Neural-network predictions for possibly hypothetical materials

Calculations on Y3HfMo4 (space group P4/mmm) with ML-r2SCAN yield a reflectance (633 nm) of 54.4 %.

Calculations on In5AlSe4 (space group I4/m) with ML-r2SCAN yield a reflectance (633 nm) of 48.7 %.

Calculations on CeAl2Ge2 (space group P-3m1) with ML-r2SCAN yield a reflectance (633 nm) of 45.0 %.

With ML-r2SCAN, we obtain for Mg14NiGa (space group Amm2) a reflectance (633 nm) of 84.9 %.

With ML-r2SCAN, we obtain for Ti3AuS (space group Cmcm) a reflectance (633 nm) of 56.3 %.

Calculations on Ca3Rh7Cu2 (space group R-3m) with ML-r2SCAN yield a reflectance (633 nm) of 69.5 %.

Calculations on SrIn2GeSi (space group P3m1) with ML-r2SCAN yield a reflectance (633 nm) of 49.4 %.

With ML-r2SCAN, we obtain for SmSc2Zn6 (space group P6/mmm) a reflectance (633 nm) of 57.4 %.

Calculations on La2Pt4SbAs3 (space group P-4m2) with ML-r2SCAN yield a reflectance (633 nm) of 47.3 %.

With ML-r2SCAN, we obtain for Ti5N2 (space group C2/c) a reflectance (633 nm) of 52.1 %.

With ML-r2SCAN, we obtain for Ti5V6Co9C5 (space group Pm-3m) a reflectance (633 nm) of 56.0 %.

Calculations on ZrAl8VMo (space group Pca21) with ML-r2SCAN yield a reflectance (633 nm) of 53.5 %.